A fitted model's guesses for materials that may not exist (not calculations)

With ML-r2SCAN meta-GGA, we obtain for a neutral vacant silicon site in A15 Cr3Si (under silicon-rich conditions) an unrelaxed formation energy E_f of 4.3 eV.

With ML-r2SCAN meta-GGA, we obtain for a neutral vacant gold site in AuCeZn (Pnma, no. 62) (under gold-rich conditions) an unrelaxed formation energy E_f of 2.2 eV.

With ML-r2SCAN meta-GGA, we obtain for a neutral W vacancy in WSb (Pm-3m) (W-rich) an unrelaxed formation energy E_f of 1.0 eV.

With ML-r2SCAN meta-GGA, we obtain for a neutral vacant oxygen site in ordered Ge0.5Si0.5O2 (I-4, no. 82) (under oxygen-rich conditions) an unrelaxed formation energy E_f of 5 eV.

Calculations on a neutral vacant oxygen site in langasite-type Ga3O14Si2Sr3Ta (under oxygen-rich conditions) with ML-r2SCAN meta-GGA yield an unrelaxed formation energy E_f of 6 eV.

With ML-r2SCAN meta-GGA, we obtain for a neutral vacant strontium site in CaO6RuSr3 (R-3c, no. 167) (under strontium-rich conditions) an unrelaxed formation energy E_f of 7 eV.

With ML-r2SCAN+rVV10, we obtain for a neutral Sc vacancy in Y3ScSb2 (Ibam) (Sc-rich) an unrelaxed formation energy E_f of 1.5 eV.

Calculations on a neutral vacant ruthenium site in Ga7Ru3 (Im-3m, no. 229) (under ruthenium-rich conditions) with ML-r2SCAN meta-GGA yield an unrelaxed formation energy E_f of 1.9 eV.

With ML-r2SCAN+rVV10, we obtain for a neutral vacant germanium site in ordered GeTe0.75Se0.25 (R3m, no. 160) (under germanium-rich conditions) an unrelaxed formation energy E_f of 0.40 eV.

With ML-r2SCAN+rVV10, we obtain for a neutral vacant selenium site in PdPt2Se6 (Cc, no. 9) (under selenium-rich conditions) an unrelaxed formation energy E_f of 2.1 eV.

With ML-r2SCAN meta-GGA, we obtain for a neutral vacant oxygen site in Bi4CrO13S2 (Cmc2_1, no. 36) (under oxygen-rich conditions) an unrelaxed formation energy E_f of 3.0 eV.

With ML-r2SCAN meta-GGA, we obtain for a neutral Mg vacancy in MgNi2O4 (I-4m2) (Mg-rich) an unrelaxed formation energy E_f of 8 eV.